# Estimates from a network trained on simulations for materials that may not exist (not first-principles results)

ML-r2SCAN gives La3Mg3IrGa2 [P-62m] an interband ε_2 at 1 eV of 28.6.